Machine-learning estimates, not calculations

ML-predicted r2SCAN+rVV10 gives a Nb3Au(100)/iron monostannide (20-21) junction a work of separation of 3.24 J/m2.